Estimates for ideal, clean interfaces

Crystal & Theory & Remark & Ideal work of separation [J/m²] \\
\hline
Pnma SrNbO3(100) on P-4m2 InGaP2(100) [zincblende (110)] & surrogate r2SCAN+rVV10 & this method failed a lab check: work of separation & 1.42 \\
hexagonal BN(0001) on top of InF$_3$(0001) & surrogate r2SCAN+rVV10 & - & 0.29 \\